Learned estimates of DFT results for possibly hypothetical materials (not simulated directly):

[ML-RPBE] MgZnAg₂Sb₂ (213) surface (P4₂/mmc): OH adsorption energy (RPBE) = -0.61 eV